Estimates for ideal, clean interfaces

ML-r2SCAN+rVV10 run on P63/mmc Mg(10-10) on P4/mbm Mo3B2(100) finished: work of separation = 2.74 J m-2
ML-r2SCAN+rVV10 run on Ti6Ge5(011) (Ibam) on NiB(110) (Cmcm) finished: work of separation = 3.91 J m-2
ML-r2SCAN+rVV10 run on NiB(111) (Cmcm) on SrAu2O4(100) (I4_1/a) (remark: this method failed a lab check: work of separation) finished: work of separation = 3.15 J m-2
ML-r2SCAN+rVV10 run on YPt3(100) (Pm-3m) on ScB2(11-20) (P6/mmm) finished: work of separation = 4.8 J m-2